Properties predicted by machine learning for possibly hypothetical materials.

## NbFePt4 [C2/m, #12]
ML-r²SCAN results
plasma frequency: 4.48 eV

## Sr6NiAg [P-1, #2]
ML-r²SCAN results
plasma frequency: 2.11 eV